Learned estimates of DFT results

Crystal & Symmetry & Case & Method & Result \\
\hline
monoclinic Sr2CuZn & P21/m, No. 11 & - & ML-r2SCAN meta-GGA & imaginary part of the dielectric constant due to interband transitions at 0.5 eV 64 \\
orthorhombic Zr3AsN & Cmcm, No. 63 & - & ML-r2SCAN meta-GGA & reflectivity for light of wavelength 650 nm 55.8 % \\
hexagonal Ac6Mn2AlGaSe14 & P63, No. 173 & at 300 K & ML-r2SCAN meta-GGA & percentage of κ_lat carried by phonon coherences 21.9 \\
hexagonal Ti3Rh2IrGa3 & P-62m, No. 189 & - & ML-r2SCAN meta-GGA & reflectivity for light of wavelength 550 nm 55.5 % \\
orthorhombic LiSr3Pd & Pnma, No. 62 & - & ML-r2SCAN meta-GGA & resistivity–mean free path product along the worst axis 41.9 ×10⁻¹⁶ Ω m² \\
cubic NiGa2O4 & Fd-3m, No. 227 & at 300 K & ML-r2SCAN meta-GGA & κph 21.9 W m-1 K-1 \\
tetragonal AuPd3Al4 & P4/mmm, No. 123 & - & ML-r2SCAN meta-GGA & localised surface plasmon Q factor (−ε1/ε2) for 633 nm light 0.73 \\
tetragonal Nb3Cu4Ag2 & I4/mmm, No. 139 & - & ML-r2SCAN meta-GGA & reflectivity for light of wavelength 550 nm 58.4 % \\